Estimated by a model fitted to DFT

| Crystal | Functional | Remark | Result |
|---|---|---|---|
| Pm-3n Nb3Te(100) on P4/nmm SmSF(001) | ML-r2SCAN+rVV10 | this method failed a lab check: work of separation | work of separation (WoS) 2 J/m2 |
| Cu3Au-type NbIr3 (111) with a CrSi2-type NbGe2 (0001) overlayer | ML-r2SCAN+rVV10 | - | work of separation (WoS) 4.6 J/m2 |
| hexagonal V2AlC (0001) with a hexagonal NiAs (10-10) overlayer | ML-r2SCAN+rVV10 | - | work of separation (WoS) 3.6 J/m2 |
| inverse perovskite K3AuO (110) with a trigonal Zr5Te6 (11-20) overlayer | ML-r2SCAN+rVV10 | this method failed a lab check: work of separation | work of separation (WoS) 0.9 J/m2 |
| tetragonal SrGa4 (101) with a rhombohedral Bi4Se3 (0001) overlayer | ML-r2SCAN+rVV10 | - | work of separation (WoS) 0.8 J/m2 |
| hexagonal TiB2 (10-11) with a CuAu-type NbIr (110) overlayer | ML-r2SCAN+rVV10 | - | work of separation (WoS) 5 J/m2 |
| cubic Ge (110) with a cubic PbS (110) overlayer | ML-r2SCAN+rVV10 | - | work of separation (WoS) 1.1 J/m2 |
| orthorhombic FeP2 (101) with a tetragonal BaWO4 (001) overlayer | ML-r2SCAN+rVV10 | - | work of separation (WoS) 0.8 J/m2 |
| orthorhombic CaZrO3 (001) with a γ-Mg2GeO4 (110) overlayer | ML-r2SCAN+rVV10 | - | work of separation (WoS) 2.9 J/m2 |
| Sr (001)/Ti-terminated 211 MAX-type Ti2AlC (0001) | ML-r2SCAN+rVV10 | this method has passed no lab check, and failed one on pairs that react | interfacial cleavage energy 1.7 J/m2 |
| tetragonal VNi3 (001) with a rock-salt NbN (100) overlayer | ML-r2SCAN+rVV10 | - | work of separation (WoS) 3.2 J/m2 |
| tetragonal Cu2ZnSiTe4 (001) with an anti-ThCr2Si2-type Gd2BiO2 (001) overlayer | ML-r2SCAN+rVV10 | this method failed a lab check: work of separation | work of separation (WoS) 2.1 J/m2 |
| Li(110) on Mo2N(100) (anti-anatase structure) | ML-r2SCAN+rVV10 | this method has passed no lab check, and failed one on pairs that react | interfacial cleavage energy 2.3 J/m2 |
| tetragonal Ga2Te5 (100) with a rhombohedral TlSbTe2 (0001) overlayer | ML-r2SCAN+rVV10 | - | work of separation (WoS) 0.3 J/m2 |
| Na (110)/M′-fergusonite-type YTaO4 (010) | ML-r2SCAN+rVV10 | this method failed a lab check: a work of adhesion's change between two substrates | interfacial cleavage energy 0.7 J/m2 |
| trigonal GaPO4 (0001) with a trigonal AlPO4 (0001) overlayer | ML-r2SCAN+rVV10 | - | work of separation (WoS) 3.8 J/m2 |
| rhombohedral B6P (10-11) with an orthorhombic LaYO3 (100) overlayer | ML-r2SCAN+rVV10 | - | work of separation (WoS) 2.6 J/m2 |
| tetragonal InGaAs2 (112) [zincblende (110)] with a B2 TmTl (110) overlayer | ML-r2SCAN+rVV10 | this method failed a lab check: work of separation | work of separation (WoS) 1.5 J/m2 |
| orthorhombic Cu3Sn (021) with a TiSi2 (001) (Cmcm) overlayer | ML-r2SCAN+rVV10 | - | work of separation (WoS) 2.3 J/m2 |
| cubic RuAl (100) with a cubic ZrN (100) overlayer | ML-r2SCAN+rVV10 | - | work of separation (WoS) 4.1 J/m2 |
| cubic LaB6 (111) with a tetragonal Sr2Nb5O9 (001) overlayer | ML-r2SCAN+rVV10 | - | work of separation (WoS) 1 J/m2 |
| cubic V3Si (100) with a tetragonal Ir3Si (001) overlayer | ML-r2SCAN+rVV10 | - | work of separation (WoS) 5.8 J/m2 |
| rhombohedral MgTiO3 (0001) with an orthorhombic TiGe2 (001) overlayer | ML-r2SCAN+rVV10 | this method failed a lab check: work of separation | work of separation (WoS) 1.1 J/m2 |
| orthorhombic Si2N2O (010) with a trigonal Er2O2Se (0001) overlayer | ML-r2SCAN+rVV10 | - | work of separation (WoS) 2.3 J/m2 |